compound, symmetry, case, functional, remark, result
Na(110) on top of GaSb(100), -, -, ML-r²SCAN+rVV10, this method failed a lab check, separation work 1.12 J m⁻²
melt-quenched amorphous Zr₇₇O₆H₁₇ (1.844 g/cc), -, -, ML-r2SCAN meta-GGA, a learned potential made the glass, low-frequency dielectric constant 16.5
CaMnFeGe2, I-4m2, -, ML-r2SCAN meta-GGA, -, free-carrier plasma frequency 1.77 eV
ML MoSe₂ supported on W(110), -, -, ML-r²SCAN+rVV10 with HSE06 band edges, this method failed a lab check, n-type SBH 0.80 eV
SrCu in contact with SiO₂, -, -, ML-r2SCAN meta-GGA, a learned potential made the glass; this method failed a lab check, effective workfunction Φ_eff 2.93 eV
(112̄2)-oriented Sr₃Ga₂ZrO₈ surface, P3̄m1, from the bulk band edges, ML-HSE06 hybrid DFT, -, ionization potential 5.70 eV
amorphous SiO₂/HfO₂ gate stack with 75% Ac–25% Po oxide dipole layer, -, -, ML-r2SCAN meta-GGA, a learned potential made the glass; this method failed a lab check; the HfO2 is largely crystalline, V_t shift -0.877 V
CdGaAlSe₃S, P1, -, ML-r²SCAN+rVV10, -, enthalpy of formation -0.87 eV per atom